LiNbSe$_{2}$ in P6$_{3}$/mmc by ML-HSE06 hybrid DFT => predicted electronic band gap E$_{g}$ with SOC included 1.03 eV
PbHgMnF$_{6}$ in P312 by ML-r2SCAN+U => bulk modulus under hydrostatic loading 54 GPa
MnPdF$_{5}$ in Immm by ML-r2SCAN+U => Weiss temperature -31 K
sodium hexachlorostannate(IV) in R-3 by ML-r2SCAN+rVV10 => electron mass m* in the basal (ab) plane 1.10 mₑ
cesium monoantimonide in P2$_{1}$/c by ML-r2SCAN+rVV10 => predicted change in band gap per unit volumetric strain -0.81 eV
Ca2IrRhMg2 in P-4m2 by ML-r2SCAN meta-GGA => interband imaginary permittivity ε″ at 0.5 eV 47
ordered MgGeAs$_{0.5}$P$_{1.5}$ in C2 by ML-r2SCAN meta-GGA => predicted a$_{V}$ (lowest direct gap) -1.58 eV
MgCuCo$_{5}$ in P4/mmm by ML-r2SCAN meta-GGA => interband imaginary permittivity ε″ at 3 eV 11.9
Zr$_{2}$InNb$_{5}$ in F-43m by ML-r2SCAN meta-GGA => longitudinal elastic wave velocity (v$_{l}$) 4.65 km s⁻¹
CaGa$_{4}$O$_{7}$ in Pmn2$_{1}$ by ML-r2SCAN meta-GGA => maximum thin-film energy harvesting figure of merit 5.57 GPa
Bi14PdBr16 in P-1 by ML-r2SCAN+rVV10 shifted to the HSE06 gap => lowest photon energy with direct absorption coefficient α$_{dir}$ ≥ 1 μm⁻¹ 1.74 eV
ordered MgSiAs$_{1.5}$P$_{0.5}$ in C2, temperature: 300 K by ML-r2SCAN meta-GGA => 4ph percentage of the scattering rate of heat-carrying modes 7.5
CuPtSbS$_{2}$ in P2/c by ML-r2SCAN meta-GGA => transverse wave speed c$_{T}$ 2.21 km s⁻¹
ordered SiTe$_{0.25}$Se$_{1.75}$ in P2, aluminum incorporated on the silicon sublattice (Al$_{Si}$) by ML-r2SCAN, against HSE06's band edges => energy separation between the deepest defect level and the nearest band edge 0.72 eV
KAgB$_{2}$O$_{4}$ in R3c by ML-r2SCAN meta-GGA => vibrational free energy F$_{vib}$ at T = 298 K 60 meV per atom
BaLaCu$_{2}$In$_{4}$ in Amm2 by ML-r2SCAN meta-GGA => universal anisotropy factor A$_{U}$ 1.16
CaSc$_{2}$MgGa$_{4}$ in R-3m by ML-r2SCAN meta-GGA => hyperbolic bandwidth 0.000 eV
FrCsMgZnSb$_{2}$ in P4mm by ML-r2SCAN+rVV10 shifted to the HSE06 gap => n(E ⊥ c) at 589 nm 3.52
NaNpF$_{6}$ in Fm-3m by ML-r2SCAN meta-GGA => atomisation energy per atom 4.88 eV atom⁻¹
V6CrGe in Amm2 by ML-r2SCAN meta-GGA => ρ$_{0λ}$ along the best axis 9.8 ×10⁻¹⁶ Ω m²
CdInAgHgTe$_{4}$ in P-1, neutral tellurium vacancy defect (Vac$_{Te}$) by ML-HSE06 hybrid DFT => total magnetic moment change ΔM upon vacancy formation 0.000 μB
Sb2O3 in P21/c, at 300 K by ML-r2SCAN+rVV10 => 4ph percentage of the scattering rate of heat-carrying modes 12.4
ZnO(10-10)/tetragonal BaTiO$_{3}$(110) junction by ML-r2SCAN+rVV10 with HSE06 band edges => CBM of the film relative to the substrate -0.37 eV
non-crystalline Si–Mg–O–N (26 at.% Si, 16.6 at.% Mg, 35 at.% O and 22.4 at.% N) by ML-r2SCAN+rVV10 (remark: a learned potential made the glass) => avg. CN of cations 4.28